Calculated results with some random noise added

approximate HSE06 run on β-Si3N4, O incorporated on the N sublattice (O_N) (remark: the host may rearrange around O_N(-1)) finished: transition level above valence band (+1/-1) = 3.83 eV
approximate HSE06 run on diamond cubic Si, S–vacancy pair (S_Si–V_Si) finished: transition level above valence band (0/-1) = 0.89 eV